At room temperature the ML-estimated highest phonon frequency of CaIrF6 is approximately 583 cm-1.
At room temperature the ML-estimated highest phonon frequency of CrH18O12 (Cc) is approximately 3341 cm-1.
At room temperature the ML-estimated highest phonon frequency of In2WO6 is approximately 916 cm-1.
At room temperature the ML-estimated highest phonon frequency of Mg3ZnCl6Br2 is approximately 390 cm-1.
At room temperature the ML-estimated highest phonon frequency of KScS2O8 is approximately 1188 cm-1.
At room temperature the ML-estimated highest phonon frequency of TaSb4Ir (Pmn2_1) is approximately 244 cm-1.
At room temperature the ML-estimated highest phonon frequency of FeGd2MnS6 (P2_1/c) is approximately 370 cm-1.